Li2GaAlS4 [I-4], Al vacancy by ML-r²SCAN with HSE06 band edges (remark: further charges may be stable) -> (0/−1) thermodynamic transition level above the valence band edge 1.87 eV
Ga<sub>2</sub>Sn<sub>3</sub>GeP<sub>2</sub>Se<sub>16</sub> [P2<sub>1</sub>/c], vacant Se site by ML-r²SCAN+rVV10 with HSE06 band edges (remark: further charges may be stable) -> (0/−1) thermodynamic transition level above the valence band edge 1.48 eV
K<sub>4</sub>As<sub>2</sub>O<sub>5</sub> [Cm], H interstitial by ML-DD-RSH-CAM (remark: further charges may be stable) -> (0/−1) thermodynamic transition level above the valence band edge 4.36 eV
PbSnTe<sub>2</sub> [R3m], N-for-Te substitution by ML-r²SCAN+rVV10 with HSE06 band edges (remark: further charges may be stable) -> (0/−1) thermodynamic transition level above the valence band edge 0.00 eV
Sr<sub>3</sub>La<sub>5</sub>Sc<sub>2</sub>Cu<sub>5</sub>Te<sub>15</sub> [P2<sub>1</sub>/m], vacant Cu site by ML-HSE (remark: further charges may be stable) -> (0/−1) thermodynamic transition level above the valence band edge 0.03 eV
BaGaAlTe4 [P4/nbm], Te on Al's site by ML-HSE (remark: further charges may be stable) -> (0/−1) thermodynamic transition level above the valence band edge 1.31 eV
Sr<sub>2</sub>MnTe<sub>3</sub> [Pnma], N-for-Te substitution by ML-r²SCAN with HSE06 band edges (remark: further charges may be stable) -> (0/−1) thermodynamic transition level above the valence band edge 0.49 eV
Sr2AlGeP [P21/m], Si on P's site by ML-HSE (remark: further charges may be stable) -> (0/−1) thermodynamic transition level above the valence band edge 0.42 eV